ML-r2SCAN+rVV10 gives monoclinic Tl$_2$BeBr$_4$ (P2$_1$/m, #11) an estimated bandgap energy of 3.68 eV. ML-r2SCAN with HSE06's shift gives Mg$_{25.7}$In$_{19.4}$O$_{54.9}$ glass (remark: a learned potential made the glass; this method failed a lab check) an estimated optical band gap (Tauc) of 2.75 eV.